Calculated results with some random noise added

compound; symmetry; system; functional; remark; result
2H-MoS2; P63/mmc; complex of substitutional Re on the Mo site and substitutional Se on the S site; approximate HSE06 hybrid DFT; the donor level of Re_Mo is probably too deep; binding energy of the complex (neutral pair from neutral constituents, positive if bound) -0.51 eV
zinc-blende GeSi; -; complex of substitutional C on the Si site and a Si monovacancy, ordered alloy; approximate HSE06 hybrid DFT; "C_Si–v_Si can rearrange into a lower defect; C_Si(0) can rearrange into a lower defect"; binding energy of the complex ((C_Si-V_Si)[-] from C_Si[0] + V_Si[-], positive if bound) -0.08 eV
beta-N4Si3; -; complex of substitutional Mg on the Si site and a N monovacancy; approximate HSE06 hybrid DFT; -; binding energy of the complex ((Mg_Si-V_N)[2-] from Mg_Si[2-] + V_N[0], positive if bound) 1.43 eV
zinc-blende GaAs; F-43m; N on As's site next to Si on As's site; approximate HSE06 hybrid DFT; -; binding energy of the complex (neutral pair from neutral constituents, positive if bound) 0.19 eV
rhombohedral perovskite AlLaO3; -; complex of substitutional Mg on the Al site and an O monovacancy; approximate HSE06 hybrid DFT; -; binding energy of the complex ((Mg_Al-V_O)[0] from Mg_Al[-] + V_O[+], positive if bound) -0.23 eV
monoclinic Ga2O3; -; complex of substitutional Al on the Ga site and a native O interstitial; approximate HSE06 hybrid DFT; -; binding energy of the complex ((Al_Ga-O_i)[0] from Al_Ga[0] + O_i[0], positive if bound) 0.2 eV
wurtzite GaN; P63mc; complex of substitutional As on the N site and substitutional B on the Ga site; approximate HSE06 hybrid DFT; -; binding energy of the complex ((As_N-B_Ga)[2+] from As_N[+] + B_Ga[+], positive if bound) 1.93 eV
low quartz (O2Si); -; complex of substitutional Ga on the Si site and substitutional Zr on the Si site; approximate HSE06 hybrid DFT; -; binding energy of the complex (EF = Ev + Eg/2, positive if bound) 0.1 eV